Surrogate-model predictions

{"compound": "film of Ti2AlN(0001) (P63/mmc) on Pr2O2Te(101) (I4/mmm)", "method": "ML-r²SCAN+rVV10", "remark": "this method failed a lab check: work of separation", "work of separation [J/m²]": 1.63}